Values estimated by a neural network for known or invented materials (not simulated directly)

Task: estimate the ML-DFT-r2SCAN result for orthorhombic Ba$_{2}$Ni$_{5}$Pt$_{5}$ (Pmmm).
Answer: 633 nm reflectance 61.2 %

Task: estimate the ML-DFT-r2SCAN result for orthorhombic ZrNbBe$_{2}$ (Amm2).
Answer: single-crystal elastic constant C33 218 GPa

Q: What does ML-DFT-r2SCAN give for trigonal BaCdS$_{2}$ (P3m1)?
A: The r2SCAN-calculated gap in the absence of spin-orbit effects is 2.12 eV.

Q: What does ML-r2SCAN+rVV10 give for a film of Fm$\bar{3}$m Pd(100) on I4/mmm TiAl$_{3}$(101)?
A: The V$_{CPD}$ is 0.70 eV.